Task: estimate the ML-r2SCAN+rVV10 result for the Cr(110)–Ta2C(01−12) interface (remark: this method failed a lab check).
Answer: W_sep 3.74 J m⁻²